According to ML-HSE06 hybrid DFT, a F atom occupying an O lattice site in copper aluminum oxide [R-3m] (remark: further charges may be stable) has a charge-state transition level (0/+) referenced to the VBM of 2.94 eV.